Estimated by a model fitted to DFT

At the estimated DFT-r2SCAN level, Pd diffusing interstitially in corundum Al$_2$O$_3$ (q = +3) shows a migration barrier of 3.25 eV.